Approximate values from a learned model for real and hypothetical materials:

With an ML model of the study of adsorption in HSE06+D4 (starting from r2SCAN's structures), we obtain for the (001) face of HoHfZn2FeGe3 (space group C2) an adsorption energy of H by HSE06+D4 of -0.5 eV.
Calculations on the (11-1) face of BaMoO3 (space group C2/m) with ML-r²SCAN yield an adsorption energy of Cl by r2SCAN of -2.4 eV.
With an ML model of the study of adsorption in HSE06+D4 (starting from r2SCAN's structures), we obtain for the (110) face of ScIr (space group Pm-3m) an adsorption energy of H by HSE06+D4 of -1.3 eV.
With an ML model of the study of adsorption in HSE06+D4 (starting from r2SCAN's structures), we obtain for the (001) face of PbSeO3 (space group P2_1/m) an adsorption energy of OH by HSE06+D4 of 2.2 eV.
Calculations on the (001) face of SrY2Zn9Ru4Rh2 (space group C2) with an ML model of the study of adsorption in HSE06 (starting from r2SCAN's structures) yield an adsorption energy of H by HSE06 of -0.7 eV.
With an ML model of the study of adsorption in HSE06 (starting from r2SCAN+rVV10's structures), we obtain for the (31-1) face of Li2Ca(O2)2 (space group C2/m) an adsorption energy of CO by HSE06 of -0.7 eV.
With ML-r²SCAN, we obtain for the (10-10) face of Al2CoSiSn4C (space group P6_3/mmc) an adsorption energy of N by r2SCAN of -0.3 eV.
Calculations on the (0001) face of Ag3Au3In (space group R3) with ML-RPBE yield an adsorption energy of O by RPBE of 1.9 eV.
With an ML model of the study of adsorption in HSE06+D4 (starting from r2SCAN's structures), we obtain for the (110) surface of MgV3O8 (space group C2/c) an adsorption energy of N by HSE06+D4 of 1.7 eV.
Calculations on the (11-1) face of K2HgB3CN2 (space group C2) with an ML model of the study of adsorption in HSE06 (starting from r2SCAN's structures) yield an adsorption energy of H by HSE06 of -0.3 eV.
With ML-RPBE, we obtain for the (10-13) surface of Ti2RuGa3 (space group P63/mmc) an adsorption energy of CO by RPBE of -1.8 eV.
Calculations on the (114) surface of Ba3Ni6C2P4 (space group Immm) with an ML model of the study of adsorption in HSE06+D4 (starting from r2SCAN+rVV10's structures) yield an adsorption energy of S by HSE06+D4 of -1.9 eV.
With ML-RPBE, we obtain for the (100) face of TaNiAl (space group Amm2) an adsorption energy of CH3 by RPBE of 0.3 eV.
With ML-RPBE, we obtain for the (310) face of Co4Zn (space group I4/m) an adsorption energy of O by RPBE of -0.2 eV.
Calculations on the (391) face of FeNb2O7 (space group Cmmm) with an ML model of the study of adsorption in HSE06+D4 (starting from r2SCAN's structures) yield an adsorption energy of CO by HSE06+D4 of -0.7 eV.
Calculations on the (210) face of Mg2Au (space group Pnma) with ML-RPBE yield an adsorption energy of N by RPBE of 0.3 eV.
With ML-RPBE, we obtain for the (101) face of CaAu3Sn (space group P4/nmm) an adsorption energy of O by RPBE of 0.3 eV.
With ML-r²SCAN, we obtain for the (100) surface of Ba2MgIn4Sn3 (space group P-4m2) an adsorption energy of S by r2SCAN of -1.7 eV.
With ML-RPBE, we obtain for the (110) face of Fe5Ni4 (space group I4/mmm) an adsorption energy of N by RPBE of -0.5 eV.
With an ML model of the study of adsorption in HSE06+D4 (starting from r2SCAN+rVV10's structures), we obtain for the (11-20) face of CaTe (space group P6_3mc) an adsorption energy of S by HSE06+D4 of 0.0 eV.
With ML-RPBE, we obtain for the (103) face of ZrSiAs (space group P4/nmm) an adsorption energy of H by RPBE of -0.5 eV.
With ML-RPBE, we obtain for the (201) face of Cs8KNa3Rh2O7 (space group Pmma) an adsorption energy of H by RPBE of -0.5 eV.
Calculations on the (010) surface of Rb2AuAs (space group Cmcm) with an ML model of the study of adsorption in HSE06 (starting from r2SCAN's structures) yield an adsorption energy of OH by HSE06 of 0.0 eV.
With an ML model of the study of adsorption in HSE06+D4 (starting from r2SCAN's structures), we obtain for the (110) face of Ag2GeGa (space group Fm-3m) an adsorption energy of N by HSE06+D4 of 1.0 eV.
With ML-RPBE, we obtain for the (001) face of HfNbMn2 (space group I4/mmm) an adsorption energy of H by RPBE of -0.7 eV.
Calculations on the (021) face of SMn31Ga8B12 (space group Pm) with ML-RPBE yield an adsorption energy of S by RPBE of -2.1 eV.
With an ML model of the study of adsorption in HSE06 (starting from r2SCAN's structures), we obtain for the (103) face of Al3Ni3Pd2O2 (space group P-4) an adsorption energy of H by HSE06 of -0.7 eV.
With ML-r²SCAN, we obtain for the (301) face of Zr4Nb4Bi (space group I4/mmm) an adsorption energy of O by r2SCAN of -3.3 eV.
Calculations on the (111) face of L12 VIr3 with ML-r²SCAN yield an adsorption energy of H2O by r2SCAN of -0.8 eV.
With an ML model of the study of adsorption in HSE06+D4 (starting from r2SCAN's structures), we obtain for the (100) surface of Sc5ThC4 (space group C2/m) an adsorption energy of N by HSE06+D4 of -3.6 eV.
Calculations on the (110) face of Pd2ZnTi (space group Fm-3m) with ML-RPBE yield an adsorption energy of O by RPBE of -1.5 eV.
With ML-RPBE, we obtain for the (110) face of SrBe2Sn (space group Fm-3m) an adsorption energy of C by RPBE of 2.6 eV.